Estimated by a model fitted to DFT

formula & symmetry & system & functional & result \\
\hline
SiC & F-43m & +3 state of Nb_i, 3C & surrogate HSE06 & hopping barrier for long-range diffusion 2.46 eV \\
HfO2 & P21/c & migration of interstitial Ni, monoclinic, charge +3 & ML-HSE06 & migration barrier 3.63 eV \\
ZnTe & - & Ta on Zn moving with a neighbouring V_Zn [-2], zinc-blende & ML-estimated r2SCAN & migration enthalpy 1.56 eV \\